Sr$_{3}$Fe$_{2}$Au$_{2}$As$_{4}$ (strontium iron gold arsenide) [Cmm2, No. 35] | ML-r2SCAN | predicted electronic band gap 0.0 eV
Y$_{2}$CaGa intermetallic [Fm-3m, No. 225], (331) facet | ML-r2SCAN | electron work function 2.9 eV
SrHf$_{0.75}$Ti$_{0.25}$O$_{3}$/Ba$_{0.5}$Sr$_{0.5}$ZrO$_{3}$, coherently strained to (001)-oriented LaSc$_{0.5}$In$_{0.5}$O$_{3}$ | an ML model of a dielectric-dependent hybrid with spin–orbit coupling (remark: this method failed a lab check) | CBM of Ba$_{0.5}$Sr$_{0.5}$ZrO$_{3}$ relative to SrHf$_{0.75}$Ti$_{0.25}$O$_{3}$ 0.5 eV
face-centered tetragonal In, dilute Nb solute | ML-r2SCAN | dissolution energy from the elemental solute 1.2 eV
CoTa2N7 [I-4m2], (001) surface | ML-r2SCAN | γ$_{surf}$ 0.6 J/m^2
Mo$_{2}$C (111)–Ni (001) interface | ML-r2SCAN+rVV10 (remark: this method failed a lab check) | work of separation (WoS) 4.1 J/m^2
Y$_{3}$RhAg$_{2}$ intermetallic [Cmmm, No. 65] | ML-r2SCAN | formation enthalpy -0.5 eV per atom
Pnma YF3(010) on P-3m1 MgI2(0001) | ML-r2SCAN+rVV10 (remark: this method failed a lab check) | work of interfacial separation 0.2 J/m^2
orthorhombic FeP$_{2}$ (010)/orthorhombic ZnGeN$_{2}$ (010) | ML-r2SCAN+rVV10 with HSE06 band edges | VBM of FeP$_{2}$ relative to ZnGeN$_{2}$ 1.1 eV
AlGaAs (Al content 43.75%)/AlP, coherently strained to (001)-oriented GaAs | ML-HSE06 with spin–orbit coupling (remark: this method failed a lab check) | VBM of Al$_{0.4375}$Ga$_{0.5625}$As relative to AlP 0.7 eV
K$_{3}$InO$_{3}$ (potassium indium oxide) [C2/m, No. 12] | ML-r2SCAN and HSE06 | low-frequency dielectric constant 8
RbSnBi intermetallic [C222$_{1}$, No. 20], bismuth vacancy ($\mathrm{V_{Bi}}$) | ML-HSE06 (remark: further charges may be stable) | transition level ε(0/−) measured from the VBM 0.7 eV